Ru(11-20)/1L-HfS2 / ML-r2SCAN+rVV10 with HSE06 band edges (remark: this method failed a lab check) / barrier height ΦBn: 0.6 eV
Ti3C2Cl2/1L-WS2 / ML-r2SCAN+rVV10 with HSE06 band edges (remark: this method failed a lab check) / barrier height ΦBn: 0.8 eV